Estimates, from a fitted model

compound | ML-estimated characteristic Debye temperature [kelvin]
Cu2CaP2: 357
Ba0.46Sr0.54LaNiO4: 371
CaCo1.86As1.92P0.08: 282
MgCdCe: 196
MnNi4Ho: 340
TaGeSe: 312
AlCaO3 (No. 62): 756
Zr3Ge: 283
MgPd1.25Sb0.85Ga0.15: 256
Ti6LiP6: 540
BaNi2Bi2: 160
N5SiB2: 740
In2AlCe2Tb2Li8: 243
Mg2SRh5B2: 385
Ca0.4Sr0.6Rh3P: 292
Zr0.02Pt0.98: 238